ML estimates for possibly hypothetical materials.

Formula & Space group & Functional & Result \\
\hline
Li₄Nb₂Ni₃O₁₆Pd₃ & Cm & ML-r2SCAN+U & average electron effective mass 1.38 m0 \\
BeCN₂ & Pmma & ML-r²SCAN & predicted bandgap 1.87 eV \\
Ge₆NiRh₂ & P6₂22 & ML-r²SCAN & heat of formation -0.18 eV/atom \\
C₃H₁₀Cd₂N₂Se₂ & Cmc2₁ & ML-r2SCAN+rVV10 & predicted bandgap 2.68 eV \\